Estimates for ideal, clean interfaces

- fcc copper(111)/cubic scandium trialuminide (100): surrogate r2SCAN+rVV10 interfacial work of separation 3.1 J/m^2
- rhombohedral Pt2Te3(0001)/orthorhombic Ir2Si(001): surrogate r2SCAN+rVV10 interfacial work of separation 1.4 J/m^2
- trigonal platinum diselenide (0001)/zinc-blende boron nitride (110): surrogate r2SCAN+rVV10 (remark: this method failed a lab check: work of separation) interfacial work of separation 0.3 J/m^2
- P63/m AcCl3(10-10) on R-3c ScBO3(10-14): surrogate r2SCAN+rVV10 interfacial work of separation 0.8 J/m^2
- cubic Mo3Ge(100)/orthorhombic Ti9Se2(010): surrogate r2SCAN+rVV10 interfacial work of separation 3.2 J/m^2
- cerium(111)/zirconium carbide (110) (rock salt structure): surrogate r2SCAN+rVV10 (remark: this method has passed no lab check, and failed one on pairs that react) interfacial work of separation 3.7 J/m^2
- Chevrel-phase Mo3Te4(10-11)/cubic thorium mononitride (100): surrogate r2SCAN+rVV10 interfacial work of separation 1.7 J/m^2
- tetragonal magnesium silicon arsenide (101)/hexagonal InGaO3(11-20): surrogate r2SCAN+rVV10 interfacial work of separation 1.4 J/m^2